Estimated by a model fitted to DFT

estimated r2SCAN+rVV10 run on Cu3Au(111) on PbO(001) (litharge structure) (remark: this method failed a lab check: a work of adhesion's change between two substrates) finished: reversible work per unit area to separate the interface into two free surfaces = 0.87 J/m^2
estimated r2SCAN+rVV10 run on P6/mmm NbAu2(10-10) on R-3 La4Ti3O12(01-12) (remark: this method failed a lab check: work of separation) finished: work per unit area to separate the interface into two free surfaces = 2.19 J/m^2
estimated r2SCAN+rVV10 run on Pm-3m LaMg(110) on R3m NiS(02-21) finished: work per unit area to separate the interface into two free surfaces = 3.02 J/m^2
estimated r2SCAN+rVV10 run on tetragonal MnF2(100) with a cubic Al(111) overlayer (remark: this method failed a lab check: work of separation) finished: work per unit area to separate the interface into two free surfaces = 0.85 J/m^2
estimated r2SCAN+rVV10 run on Pm-3m NiAl(111) on P-3m1 Pd3P2S8(0001) (remark: this method failed a lab check: work of separation) finished: work per unit area to separate the interface into two free surfaces = 0.85 J/m^2
estimated r2SCAN+rVV10 run on tetragonal ZrO2(100) with a cubic PaAs(100) overlayer (remark: this method failed a lab check: work of separation) finished: work per unit area to separate the interface into two free surfaces = 1.32 J/m^2
estimated r2SCAN+rVV10 run on hexagonal Ru(10-10) with an orthorhombic CoB(001) overlayer finished: work per unit area to separate the interface into two free surfaces = 5.05 J/m^2
estimated r2SCAN+rVV10 run on RuAl(110)/B-terminated NbB2(0001) (remark: this method has passed no lab check, and failed one on pairs that react) finished: reversible work per unit area to separate the interface into two free surfaces = 4.31 J/m^2
estimated r2SCAN+rVV10 run on rhombohedral KSmS2(0001) with a cubic Ni(111) overlayer (remark: this method failed a lab check: work of separation) finished: work per unit area to separate the interface into two free surfaces = 0.36 J/m^2
estimated r2SCAN+rVV10 run on orthorhombic RuGa2(111) with an orthorhombic Ag3Sn(100) overlayer (remark: this method failed a lab check: work of separation) finished: work per unit area to separate the interface into two free surfaces = 1.76 J/m^2
estimated r2SCAN+rVV10 run on rhombohedral NaScO2(10-14) with a monoclinic TaSb2(20-1) overlayer (remark: this method failed a lab check: work of separation) finished: work per unit area to separate the interface into two free surfaces = 0.41 J/m^2
estimated r2SCAN+rVV10 run on rhombohedral RbTmO2(10-14) with a tetragonal ZnCN2(110) overlayer finished: work per unit area to separate the interface into two free surfaces = 0.67 J/m^2
estimated r2SCAN+rVV10 run on cubic Nb3Sn(110) with a cubic Ba3SnO(100) overlayer finished: work per unit area to separate the interface into two free surfaces = 2.09 J/m^2
estimated r2SCAN+rVV10 run on cubic LaP(100) with a hexagonal Y5Ge3(10-10) overlayer (remark: this method failed a lab check: work of separation) finished: work per unit area to separate the interface into two free surfaces = 1.7 J/m^2
estimated r2SCAN+rVV10 run on monoclinic Ba3P14(010) with a tetragonal NbP(001) overlayer (remark: this method failed a lab check: work of separation) finished: work per unit area to separate the interface into two free surfaces = 2.09 J/m^2
estimated r2SCAN+rVV10 run on tetragonal Cu2HgSiTe4(001) with a cubic TaIr3(100) overlayer (remark: this method failed a lab check: work of separation) finished: work per unit area to separate the interface into two free surfaces = 2.95 J/m^2
estimated r2SCAN+rVV10 run on Pm-3m SrMg(100) on I-42d AgGaSe2(101) (remark: this method failed a lab check: work of separation) finished: work per unit area to separate the interface into two free surfaces = 1.77 J/m^2
estimated r2SCAN+rVV10 run on cubic IrSb3(110) with a tetragonal Zr2Ni(211) overlayer (remark: this method failed a lab check: work of separation) finished: work per unit area to separate the interface into two free surfaces = 3.15 J/m^2
estimated r2SCAN+rVV10 run on cubic TiRu(100) with a tetragonal NbGa3(001) overlayer finished: work per unit area to separate the interface into two free surfaces = 4.04 J/m^2
estimated r2SCAN+rVV10 run on Fm-3m CoSi2(111) on P63/mmc Os(0001) finished: work per unit area to separate the interface into two free surfaces = 4.35 J/m^2
estimated r2SCAN+rVV10 run on cubic BaO(100) with an orthorhombic ZrGe2(010) overlayer (remark: this method failed a lab check: work of separation) finished: work per unit area to separate the interface into two free surfaces = 1.86 J/m^2
estimated r2SCAN+rVV10 run on tetragonal CaHCl(001) with a hexagonal Hf5Si3(10-10) overlayer (remark: this method failed a lab check: work of separation) finished: work per unit area to separate the interface into two free surfaces = 0.65 J/m^2
estimated r2SCAN+rVV10 run on cubic NaI(100) with a cubic Pt(111) overlayer (remark: this method failed a lab check: work of separation) finished: work per unit area to separate the interface into two free surfaces = 0.76 J/m^2
estimated r2SCAN+rVV10 run on I4/mmm Sr3Ti2O7(001) on P4/nmm LaOBr(001) finished: work per unit area to separate the interface into two free surfaces = 0.33 J/m^2
estimated r2SCAN+rVV10 run on Cmcm CrB(021) on Cmcm ZrSi(010) finished: work per unit area to separate the interface into two free surfaces = 4.9 J/m^2
estimated r2SCAN+rVV10 run on cubic Cs(100) with an orthorhombic Cr3C2(001) overlayer finished: work per unit area to separate the interface into two free surfaces = 0.76 J/m^2
estimated r2SCAN+rVV10 run on Pm-3m MgAu(100) on Pm-3m SrMg(100) finished: work per unit area to separate the interface into two free surfaces = 2.46 J/m^2
estimated r2SCAN+rVV10 run on monoclinic Pt6Si5(001) with an orthorhombic Fe3Al2Si4(001) overlayer finished: work per unit area to separate the interface into two free surfaces = 3.67 J/m^2
estimated r2SCAN+rVV10 run on cubic MgSc2S4(100) with a cubic Au(111) overlayer (remark: this method failed a lab check: work of separation) finished: work per unit area to separate the interface into two free surfaces = 0.84 J/m^2
estimated r2SCAN+rVV10 run on orthorhombic BaZnF4(110) with an orthorhombic BiTi8O7(010) overlayer (remark: this method failed a lab check: work of separation) finished: work per unit area to separate the interface into two free surfaces = 0.92 J/m^2
estimated r2SCAN+rVV10 run on TiSi2(111) (Fddd) with a cubic HfIr3(100) overlayer finished: work per unit area to separate the interface into two free surfaces = 5.33 J/m^2
estimated r2SCAN+rVV10 run on I4/mmm TaNi2(112) on C2/m MgV2O6(001) (remark: this method failed a lab check: work of separation) finished: work per unit area to separate the interface into two free surfaces = 2.63 J/m^2